Predictions of a model fitted to DFT for possibly hypothetical materials.

[ML-DFT-r2SCAN] TaTiN (110) surface (P4/nmm): WF = 3.91 eV
[ML-r2SCAN with hybrid band edges] amorphous Mg0.8Si0.2O1.2 on SiGe (remark: a learned potential made the glass; this method failed a lab check): conduction-band offset ΔEc (Mg0.8Si0.2O1.2 relative to SiGe) = 2.21 eV
[ML-DFT-r2SCAN] V2IrIn (F-43m): estimated energy gap = 0.00 eV
[ML-DFT-r2SCAN] BiGa16As15 (11-20) surface (P3m1): surface energy = 0.57 J m⁻²
[ML-DFT-r2SCAN] RhCa2B4Ge3 (P-4m2): free-carrier plasma frequency = 3.65 eV
[ML-r2SCAN+rVV10 with HSE06 band edges] single-layer bismuth oxyiodide contacted by platinum(100) (remark: this method failed a lab check): n-type SBH = -0.25 eV
[ML-DFT-r2SCAN] MgMnSb (F-43m): electron-phonon resistivity at 300 K = 35.5 μΩ·cm
[ML-r2SCAN, quasi-harmonic to first order] Cd3CuPo3 (I41/amd): r2SCAN-calculated average linear thermal expansivity at T = 300 K = 14.6 ×10⁻⁶ K⁻¹
[an ML model of the study of a defect (r2SCAN, against HSE06's band edges)] ordered Ga0.875Al0.125As (F-43m), substitutional tin impurity at the arsenic site (remark: further charges may be stable): formation energy of the defect with the Fermi level at mid-gap, under growth conditions that favour it = 0.78 eV
[ML-r2SCAN on a learned potential's paths] Zn3MoN4 (Pmn21), Zn migration by the interstitial mechanism, charge: 2, path: the easiest: migration energy = 0.29 eV
[ML-PBEsol + spin-orbit coupling] In4Mn3 (C2/m): electron-phonon resistivity at 300 K = 79 μΩ·cm
[ML-r2SCAN+rVV10] As2O3 in bilayer form (remark: this method failed a lab check): work of adhesion = 0.285 J m⁻²
[ML-RPBE] Ta3Ge2C2 (P63/mmc), (10-11) surface: ΔE_H (RPBE) = -0.33 eV
[ML-DFT-r2SCAN] Gd2O3 (021) surface (Cmcm): VBM depth below vacuum = 5.81 eV
[an ML model of a dielectric-dependent hybrid + spin-orbit coupling] Ba0.5Ca0.5Zr0.25Sn0.75O3/KTaO3 on NdGaO3(001) (remark: this method failed a lab check): CBO (KTaO3 relative to Ba0.5Ca0.5Zr0.25Sn0.75O3) = -1.43 eV
[an ML model of the study of adsorption in HSE06+D4 (starting from r2SCAN's structures)] CoRhZnGa (F-43m), (100) surface: Cl adsorption energy (HSE06+D4) = -1.72 eV